Approximate values from a learned model for real and hypothetical materials:

crystal & space group & system & method & remark & result \\
\hline
Mn2V2Ag3S7 (manganese vanadium silver sulfide) & #11 & - & ML-r²SCAN+rVV10 & - & electron band mass 3.5 m₀ \\
amorphous Si0.8Sr0.2O1.8 on GaN & - & - & ML-r²SCAN with hybrid band edges & a learned potential made the glass; this method failed a lab check & conduction-band offset (Si0.8Sr0.2O1.8 minus GaN) 3.38 eV \\
V-Mo-Cu compound V3Mo2Cu & #123 & - & ML-r2SCAN & - & estimated VBM–CBM gap 0.00 eV \\
Ga6MoO12 (gallium molybdenum oxide) & #148 & (11-20) facet, from the bulk band edges & ML-HSE06 & - & ionization energy 7.56 eV \\